Learned estimates of DFT results for known or invented materials

When a Pt3Sn(111)/LiNbO3(11−20) (lithium niobate type) stack is calculated with ML-r²SCAN+rVV10 with HSE06 band edges, the Schottky barrier to the conduction band is 1.2 eV.